Estimated by a model fitted to DFT

| Compound | Method | Remark | Work of separation W_sep [J/m2] |
|---|---|---|---|
| Pa-3 PtP2(110) on P-4m2 AlGaAs2(100) [zincblende (110)] | surrogate r²SCAN+rVV10 | - | 1.94 |
| Fm-3m ScAs(100)/I4/mcm AgAuF4(100) interface | surrogate r²SCAN+rVV10 | this method failed a lab check: work of separation | 2.41 |